Surrogate-model predictions

| Crystal | Space group | Case | Theory | Migration barrier [eV] |
|---|---|---|---|---|
| cubic SiC | F-43m, no. 216 | interstitial bismuth diffusion, 3C, q=+1 | surrogate r2SCAN meta-GGA | 2.07 |